Within ML-r²SCAN, Cr2PdB2(221) surface in Pnnm is found to have a surface energy of 2.28 J/m².